# Machine-learning estimates for materials that may not exist (not calculations)

When MgH2 (Pbca) is calculated with ML-r2SCAN+rVV10, the mean electron mass is 0.47 electron masses.
We ran ML-r2SCAN on Mg9MnO15Si2 (R3m) and found that its mean electron mass is 7.8 electron masses.
We ran ML-r2SCAN on AgO6SeTa (P-31c) and found that its mean electron mass is 0.61 electron masses.
We ran ML-r2SCAN+U on Fe3O24P6PdZr2 (P1) and found that its mean electron mass is 19.7 electron masses.
When CrGa3O6 (Amm2) is calculated with ML-r2SCAN+U, the mean electron mass is 0.49 electron masses.
When La3AlCoWO10 (Pc) is calculated with ML-r2SCAN+U, the mean electron mass is 5.7 electron masses.
We ran ML-r2SCAN on Ba3NpO9Ti2 (P-3m1) and found that its mean electron mass is 2.06 electron masses.
When K2O3Sn2 (Pmmn) is calculated with ML-r2SCAN+rVV10, the mean electron mass is 0.75 electron masses.
When La2ZnTe4 (Fd-3m) is calculated with ML-r2SCAN, the mean electron mass is 0.191 electron masses.
When orthorhombic Nb2Ni4O9 (Pbcn) is calculated with ML-r2SCAN+U, the mean electron mass is 5.8 electron masses.
We ran ML-r2SCAN+U on Li3V2P3O13 (P4mm) and found that its mean electron mass is 16.0 electron masses.
When LaO6Pb2Rb (R3) is calculated with ML-r2SCAN, the mean electron mass is 0.42 electron masses.
We ran ML-r2SCAN+rVV10 on K2OS2Ti (P21/c) and found that its mean electron mass is 5.0 electron masses.
When HfK2MgS4 (P2/m) is calculated with ML-r2SCAN, the mean electron mass is 0.62 electron masses.
We ran ML-r2SCAN+rVV10 on Er4S11Ti2V (Cmc21) and found that its mean electron mass is 2.9 electron masses.
When TlZnInS3 (Cmcm) is calculated with ML-r2SCAN, the mean electron mass is 0.43 electron masses.
When H2ILiS (Pmma) is calculated with ML-r2SCAN+rVV10, the mean electron mass is 0.54 electron masses.
When CuC6N4H6 (P21/c) is calculated with ML-r2SCAN+rVV10, the mean electron mass is 12.1 electron masses.
When As2Fe4O25P6Zn (P-1) is calculated with ML-r2SCAN+U, the mean electron mass is 18.1 electron masses.
We ran ML-r2SCAN on Sr3AlN3 (P21/c) and found that its mean electron mass is 0.35 electron masses.
When Be3ZnCu8O12 (C2) is calculated with ML-r2SCAN, without spin-orbit coupling, over all directions, the mean electron mass is 4.5 electron masses.
We ran ML-r2SCAN on Cu2MoO6 (C2/m) and found that its mean electron mass is 2.12 electron masses.
We ran ML-r2SCAN, without spin-orbit coupling, over all directions on GaInMgO8Zn4 (R3m) and found that its mean electron mass is 0.264 electron masses.
We ran ML-r2SCAN+rVV10 on At4Ba6LiNO7 (P21/c) and found that its mean electron mass is 1.76 electron masses.
When Nb2O8Rb3Sc (P-3m1) is calculated with ML-r2SCAN, the mean electron mass is 1.25 electron masses.
When CdZn2Te2O (Cmc21) is calculated with ML-r2SCAN+rVV10, without spin-orbit coupling, over all directions, the mean electron mass is 0.125 electron masses.
We ran ML-r2SCAN+rVV10 on C14H10N2NiO4S4 (P-1) and found that its mean electron mass is 5.2 electron masses.
When Bi4S7Sn (Cm) is calculated with ML-r2SCAN+rVV10, the mean electron mass is 0.28 electron masses.
We ran ML-r2SCAN on Na3Sc3Te8U (R-3m) and found that its mean electron mass is 3.2 electron masses.
When monoclinic silver carbonate is calculated with ML-r2SCAN, the mean electron mass is 0.60 electron masses.
When As3Mn3Na3NdO15 (P63/m) is calculated with ML-r2SCAN+U, the mean electron mass is 2.9 electron masses.
We ran ML-r2SCAN+rVV10 on FrBaSb (Pnma) and found that its mean electron mass is 0.36 electron masses.